According to ML-r2SCAN meta-GGA, the lead magnesium oxide Pb2MgO5 in Cmcm has an electronic permittivity of 5.02. At the ML-r2SCAN meta-GGA level, a (02-21)-oriented surface of Mg2CoZn3 intermetallic in R-3m shows a work function of 4.04 eV. At the ML-DD-RSH-CAM level, La on Ba's site in Ba3Zr2O7 in I4/mmm (remark: further charges may be stable) shows a transition level above valence band (+1/0) of 5.78 eV. At the ML-r2SCAN meta-GGA level, the potassium gallium aluminum oxide K4Ga3AlO8 in Pca2_1 (temperature: 300) shows a mean lattice thermal conductivity with one isotope of each element at 300 K by the Boltzmann equation in r2SCAN of 1.08 W/(m K).